Machine-learning estimates, not calculations

Task: estimate the surrogate r2SCAN+rVV10 result for I4/mcm W5Si3(110) covered by Cmcm SrSn(010).
Answer: work of separation 1.4 J m⁻²

Q: What does surrogate r2SCAN+rVV10 give for Pm-3m TmAu(110) on Pna21 CdP2(100) (remark: this method failed a lab check: work of separation)?
A: The work of separation is 1.7 J m⁻².

Q: What does surrogate r2SCAN+rVV10 give for I41md NbAs(001) on R-3m SrZrN2(10-14) (remark: this method failed a lab check: work of separation)?
A: The work of separation is 3.6 J m⁻².

Q: What does surrogate r2SCAN+rVV10 give for C2/m Ta2Te3(20-1) covered by Pm-3m LuMg(100)?
A: The work of separation is 1.7 J m⁻².